Estimates, from a fitted model

For each compound: ML-estimated characteristic Debye temperature [kelvins]; ML-estimated formation enthalpy [eV/atom]; ML-estimated atomic volume Ω [Å³]; ML-estimated thermal conductivity κ [W/(cm K)]; ML-estimated bulk modulus K [GPa]
K11Ga6Pd9 = 174 -0.31 28.4 0.269 25.7
Mn0.25Fe0.75F2 (P42/mnm, #136) = 418 -2.60 12.40 0.0319 96
YSbAu = 234 -0.88 23.6 0.0195 80
MnCu2TeO12 = 256 -0.69 15.48 0.0317 24.4
MgPt5 = 269 -0.33 15.60 0.370 217
Ta2InCo3 = 327 -0.20 14.47 0.138 207
K2Ge17Fe18 (P31m, #157) = 392 -0.12 14.74 0.0259 119
Sr2Mo3(SbBr)2 = 209 -0.88 25.4 0.0171 46.0
Mg2Sc = 392 -0.10 23.2 0.236 51
Ta2V3.3Si0.7 = 382 -0.28 14.92 0.115 199
BeV = 659 -0.13 10.85 0.52 146
NdCu4P (F-43m, #216) = 316 -0.49 14.89 0.222 113
Cd0.66Zn0.34Se = 207 -0.76 26.2 0.0326 56
K6Y3Al3Bi5 = 179 -0.55 34.2 0.0117 26.9
VRhP2 = 466 -0.73 13.39 0.100 187
VBeTe2O7 = 358 -1.83 13.03 0.0180 47.3
NbAlPd2 = 216 -0.58 15.24 0.115 171
NbCu2 = 381 -0.03 13.66 0.56 170
BaSi2(FeO4)2 = 429 -2.66 13.68 0.0350 80
Na8Fe5Ni3Te3O26 = 456 -1.66 11.63 0.0306 106
MnZnAsF = 292 -1.29 16.25 0.0374 64
SrFSn = 229 -2.33 24.3 0.128 43.8
SrSb2 = 203 -0.70 31.4 0.0125 32.9
Nb7Fe3Rh8 = 362 -0.37 14.82 0.119 245